# Values estimated by a neural network for known or invented materials (not calculations)

ML-hybrid DFT (HSE06) predicts that amorphous Al50Si27Y23 oxide (remark: a learned potential made the glass) has a predicted energy gap including band tails of 5.54 eV.
ML-r2SCAN+D3 gives amorphous As0.47Sb0.26Te0.27 (remark: a learned potential made the glass) a predicted Eg (without band tails) of 1.02 eV.